Machine-learning estimates, not calculations

Compound & Method & Remark & Ideal work of separation [J m⁻²] \\
\hline
Fd-3m MgCu2(110) on Pm-3m Ni3Si(110) & ML-estimated r2SCAN+rVV10 & - & 4.3 \\
TiO (001) (C2/m) on a LiTl (111) (Pm-3m) substrate & ML-estimated r2SCAN+rVV10 & - & 1.61 \\
NdB6 (111) (Pm-3m) on a MgAl2Se4 (0001) (R-3m) substrate & ML-estimated r2SCAN+rVV10 & this method failed a lab check: work of separation & 0.31 \\
Sr (001) on a Ta2C (01−12) substrate & ML-estimated r2SCAN+rVV10 & this method has passed no lab check, and failed one on pairs that react & 1.67 \\
I41/amd YSi2(103) on P63/mmc RhTe(10-10) & ML-estimated r2SCAN+rVV10 & - & 1.43 \\
Co2FeAl (111) (Fm-3m) on an YSF (0001) (P63/mmc) substrate & ML-estimated r2SCAN+rVV10 & this method failed a lab check: work of separation & 1.07 \\
Ni (100) (Fm-3m) on a NbSe3 (001) (P21/m) substrate & ML-estimated r2SCAN+rVV10 & - & 2.35 \\
Zr2N2S (0001) (P63/mmc) on a SiC (100) (F-43m) substrate & ML-estimated r2SCAN+rVV10 & - & 3.07 \\
CaSnO3 (100) (Pnma) on a Rb2Se (110) (Fm-3m) substrate & ML-estimated r2SCAN+rVV10 & - & 0.91 \\
MnSb (10-10) (P63/mmc) on an YAg (100) (Pm-3m) substrate & ML-estimated r2SCAN+rVV10 & - & 2.34 \\
Ta (100) (Im-3m) on a TiAl3 (112) (I4/mmm) substrate & ML-estimated r2SCAN+rVV10 & - & 3.48 \\
Al (100) (Fm-3m) on an YPd3 (111) (Pm-3m) substrate & ML-estimated r2SCAN+rVV10 & - & 3.17 \\
P21/m V2O5(001) on Cmc21 Ag2GeS3(110) & ML-estimated r2SCAN+rVV10 & - & 0.3 \\
Ti3Al (0001) (P63/mmc) on a Ti5Al2C3 (0001) (R-3m) substrate & ML-estimated r2SCAN+rVV10 & - & 4.24 \\
InSe (0001) (R3m) on a PrOI (001) (P4/nmm) substrate & ML-estimated r2SCAN+rVV10 & - & 0.19 \\
NbGe2 (0001) (P6222) on an In (101) (I4/mmm) substrate & ML-estimated r2SCAN+rVV10 & - & 1.69 \\
Sr2Nb5O9 (001) (P4/mmm) on a LiCl (100) (Fm-3m) substrate & ML-estimated r2SCAN+rVV10 & this method failed a lab check: work of separation & 0.85 \\
Nb3Sn (110) (Pm-3n) on a NdGaO3 (100) (Pnma) substrate & ML-estimated r2SCAN+rVV10 & this method failed a lab check: work of separation & 2.86 \\
NiSb2 (101) (Pnnm) on an InSb (100) (F-43m) substrate & ML-estimated r2SCAN+rVV10 & this method failed a lab check: work of separation & 0.98 \\
W (110) (Im-3m) on a LiCl (100) (Fm-3m) substrate & ML-estimated r2SCAN+rVV10 & this method failed a lab check: work of separation & 0.35 \\
P42/ncm AuBr(001) on Pn-3m SiC2N4(100) & ML-estimated r2SCAN+rVV10 & - & 0.3 \\
Na (110) on an YTaO4 (−111) substrate & ML-estimated r2SCAN+rVV10 & this method failed a lab check: a work of adhesion's change between two substrates & 0.57 \\
P63/mcm Ti5Si3(10-10) on R-3m B6P(10-11) & ML-estimated r2SCAN+rVV10 & this method failed a lab check: work of separation & 4.84 \\
Fm-3m Ni(100) on C2/m NbAs2(10-1) & ML-estimated r2SCAN+rVV10 & - & 3.02 \\